Estimates, from a fitted model

compound | ML-estimated Debye temperature [kelvins]
CaAl₀.₀₄Cu₁.₈₂P₂ is 351
W₀.₉Mn₀.₁Si₂ is 615
Cu₃I₂O₆S₂ (space group C2/m) is 224
AlNO₂ is 599
SrCrS2 is 291
Cs0.9Li0.1Cl is 160
Gd₂S₁₇ is 214
Hg₄OSe₂Te is 135
Al₂Mo₃N (space group P4₁32) is 380
LuSiTa is 280
As₂MnSn is 241
As₇Nb₃ is 436
Hf1.84Ti0.16Ni (space group I4/mcm) is 204
P₃SiTc₃ is 471
MoPdTaTi is 310
Ta2Cl is 225